Estimates, from a fitted model

Columns: ML-estimated band gap [eV]; ML-estimated static relative permittivity; ML-estimated volume per atom V₀ [Å³/atom]; ML-estimated θ_D [K]
FeSO3·H2O 3.49 6.4 10.73 391
Rb2ZrFeI6Br2 1.96 7.9 37.9 113
RbTaPS6 2.24 11 25.7 183
AlIn3Se6 2.11 11 27.4 197
EuNaH3 1.78 11 13.93 346
Pr2TeO5 3.67 15 16.19 314
Ho0.28Sn0.72O1.9 (Fm-3m) 3.91 16 12.21 460
Pb0.79Sn0.21S 0.89 140 25.8 200
Mg4CdTeSe4 2.84 7.7 27.6 221
Br2.75Cl0.25CsSn 1.85 28 38.3 138
Rh0.8Nd0.2Ga3S6 2.23 11 21.1 294
SrZnSF 3.03 12 18.25 326
LaCu0.36Ag0.04Te2 0.66 21 30.1 212
BH6ClO4 7.14 4.6 9.43 403
Sr0.79Eu0.21TiO3 2.93 270 11.96 538
K0.08Rb0.92YS2 3.98 10 27.0 294
Cd3AsS4Cl 2.57 13 23.5 214
Cu3Ta2FS11 (Cc, #9) 1.66 9 20.8 228
Cd0.06Zn0.94Te 2.22 10 28.4 220
BaH4C2Br2N4 4.69 6.1 14.93 205
In0.9Li0.1SnAsSe 0.69 24 27.1 191
LaSnSeSN 1.41 21 21.8 259
K2MnP2S6 2.75 8 24.8 218
Cs2.96K0.04Tb2I9 3.50 7.7 45.6 108